# Machine-learning estimates

- FeGa2SeS3 in P1, #1: ML-r2SCAN+rVV10 κ_L (avg., isotopically pure, 300 K, r2SCAN-BTE) 10 W/(m K)
- AgAl3P2Te2 in P-4m2, #115, evaluated at temperature T = 300 K: ML-r2SCAN+rVV10 lattice contribution to thermal conductivity in the isotopically pure limit 3.0 W/(m K)
- SnB3O6 in Pa-3, #205, evaluated at temperature T = 300 K: ML-r2SCAN meta-GGA lattice contribution to thermal conductivity in the isotopically pure limit 0.9 W/(m K)
- BPS4 (boron thiophosphate) in Cm, #8: ML-r2SCAN meta-GGA κ_L (avg., isotopically pure, 300 K, r2SCAN-BTE) 9 W/(m K)